Estimates from a network trained on simulations for known or invented materials.

the silver bismuth gold selenide AgBi2AuSe4 (P-1) was studied in ML-r²SCAN+rVV10, quasi-harmonic to first order, where its mean linear thermal expansion at 300 K by r2SCAN equals 15.9 10⁻⁶/K.
The (0 0 1) facet of Li2Ge(OH)6 (P21/c) (from the bulk band edges) was studied in ML-HSE, where its ionization energy equals 7.64 eV.
The (111) surface of NaSn (Fd-3m) was studied in ML-GGA-PBEsol, where its work function equals 2.70 eV.
Sc8As7N (F-43m) was studied in ML-r²SCAN, where its mean linear thermal expansion at 300 K equals 7.0 ppm/K.